ML estimates for materials that may not exist (not first-principles results).

At the ML-DFT-r2SCAN level, orthorhombic La₂Ni₄Ga₅ in No. 69 shows a μ0M of 0.036 T.

At the ML-r2SCAN+rVV10 level, Cu(100)/Ba₂MgWO₆(100) shows an interfacial dipole energy of 1.30 eV.

According to ML-DFT-r2SCAN, monoclinic BaSnO₂ in No. 14 has a band gap Eg neglecting spin-orbit coupling (r2SCAN) of 1.82 eV.

According to ML-DFT-r2SCAN, rhombohedral Ra₂Si₆GePbO₁₈ in No. 146 has a 33 component of the elastic stiffness tensor in Voigt notation of 154 GPa.

At the ML-DFT-r2SCAN level, monoclinic EuB₄As₄PbO₁₄ in No. 4 shows a μ0M of 0.283 T.

At the ML-DFT-r2SCAN level, orthorhombic La₃Y₇Si₂Pd₅Au₄ in No. 26 shows a R(650 nm) of 52.4 %.

According to ML-DFT-r2SCAN, tetragonal Cu₄Y₃RuSe₈ in No. 81 has a mass per unit volume of 6.08 g cm⁻³.

At the ML-DFT-r2SCAN level, tetragonal Hf₃GaCr₂ in No. 99 shows an imaginary part of the dielectric constant at a wavelength of 633 nm of 21.7.